ML-r²SCAN gives melt-quenched amorphous hafnium silicon scandium oxide (Si/(Hf+Si+Sc) = 0.11, Sc/(Hf+Si+Sc) = 0.06) (remark: a learned potential made the glass) a static dielectric constant of 17.1.

ML-r²SCAN gives melt-quenched amorphous Sb–Se–S (37 at.% Sb, 44 at.% Se and 19 at.% S) (remark: a learned potential made the glass) a static dielectric constant of 26.1.

ML-r²SCAN predicts that melt-quenched amorphous hafnium lanthanum titanium oxide (La/(Hf+La+Ti) = 0.34, Ti/(Hf+La+Ti) = 0.25) (remark: a learned potential made the glass) has a static dielectric constant of 22.6.

ML-r²SCAN gives melt-quenched amorphous GeSiON (25.3 at.% Ge, 9.4 at.% Si, 57.5 at.% O and 7.8 at.% N) (remark: a learned potential made the glass) a static dielectric constant of 6.02.

ML-r²SCAN predicts that melt-quenched amorphous tantalum niobium gallium bismuth oxide (Nb/(Ta+Nb+Ga+Bi) = 0.23, Ga/(Ta+Nb+Ga+Bi) = 0.12, Bi/(Ta+Nb+Ga+Bi) = 0.11) (remark: a learned potential made the glass) has a static dielectric constant of 19.1.

ML-r²SCAN gives amorphous Ga36Si17Ag34Se13 (remark: a learned potential made the glass) a static dielectric constant of 21.4.

ML-r²SCAN gives amorphous Si45W22Ta17Y16 oxide (remark: a learned potential made the glass) a static dielectric constant of 8.3.

ML-r²SCAN gives melt-quenched amorphous AlLuON (24 at.% Al, 18.1 at.% Lu, 47.5 at.% O and 10.4 at.% N) (remark: a learned potential made the glass) a static dielectric constant of 12.2.